Predictions of a model fitted to DFT for materials that may not exist:

* ClGaI [C2/m]: ML-r2SCAN+rVV10 electron band mass 0.6 m_0
* GeO3Ra [R-3m]: ML-HSE06 with spin-orbit coupling where it matters, over all directions electron band mass 0.28 m_0
* FeSnF7 (iron tin fluoride) [P21]: ML-r2SCAN+rVV10 electron band mass 17 m_0
* C26H38As2 [P-1]: ML-r2SCAN+rVV10 electron band mass 4 m_0
* Li2KZnCl5 (lithium potassium zinc chloride) [I4/mcm]: ML-r2SCAN+rVV10 electron band mass 0.5 m_0
* Sc2TiSnO6 (scandium titanium tin oxide) [P-3]: ML-r2SCAN+rVV10 electron band mass 2.6 m_0
* Br12CdNa4Pb2Sn [Pm]: ML-r2SCAN+rVV10 electron band mass 0.8 m_0
* BrF4NO2 [Pnma]: ML-r2SCAN+rVV10 electron band mass 6 m_0
* Li2CeBiTe4 [P2/m]: ML-DFT-r2SCAN electron band mass 0.5 m_0
* Mn2TeBr6 [R-3]: ML-r2SCAN+rVV10 electron band mass 2.1 m_0
* K3La2V3O12 (potassium lanthanum vanadium oxide) [Ia-3d]: ML-DFT-r2SCAN electron band mass 2.2 m_0
* ScHO [R-3m]: ML-DFT-r2SCAN electron band mass 1.2 m_0
* Rb8HBr3Cl4 [R-3m]: ML-r2SCAN+rVV10 electron band mass 0.6 m_0
* Cu3WO6 [Pa-3]: ML-r2SCAN+U electron band mass 9 m_0
* C12N2Br2F8 [P21/c]: ML-r2SCAN+rVV10 electron band mass 4 m_0
* NaMgBrCl2 [Pnma]: ML-DFT-r2SCAN electron band mass 0.4 m_0
* KLi6NbO6 (potassium lithium niobium oxide) [R-3m]: ML-DFT-r2SCAN electron band mass 4 m_0
* HfVF6 [R-3]: ML-DFT-r2SCAN electron band mass 4 m_0
* Ge2O7SrZr [P-6]: ML-r2SCAN+rVV10 electron band mass 0.5 m_0
* Cl11GaMoRbSr2 [P21/m]: ML-r2SCAN+rVV10 electron band mass 4 m_0
* SiHg5H6S7 [P21/m]: ML-r2SCAN+rVV10 electron band mass 0.4 m_0
* AsCdFeS [Pbcn]: ML-DFT-r2SCAN electron band mass 3 m_0
* RbNa5I6 (rubidium sodium iodide) [C2/m]: ML-r2SCAN+rVV10 electron band mass 0.3 m_0
* AsBiCa4O [I4mm]: ML-DFT-r2SCAN electron band mass 0.3 m_0
* ScFeS3 (scandium iron sulfide) [Pnma]: ML-r2SCAN+U electron band mass 2.6 m_0
* Y2CdTe4 (yttrium cadmium telluride) [Fd-3m]: ML-r2SCAN+rVV10 electron band mass 0.18 m_0
* Br3ClPdRb2 [Amm2]: ML-r2SCAN+rVV10 electron band mass 0.9 m_0
* K2PbNiO4 (potassium lead nickel oxide) [I-4]: ML-DFT-r2SCAN electron band mass 0.5 m_0
* Nd6TcO12 (neodymium technetium oxide) [R-3]: ML-DFT-r2SCAN electron band mass 7 m_0
* Sr3GdSb3 (strontium gadolinium antimonide) [Cc]: ML-r2SCAN+rVV10 electron band mass 1.1 m_0
* In2WN4 (indium tungsten nitride) [P-3]: ML-DFT-r2SCAN electron band mass 0.6 m_0
* La3CoTlS7 (lanthanum cobalt thallium sulfide) [P63]: ML-DFT-r2SCAN electron band mass 7 m_0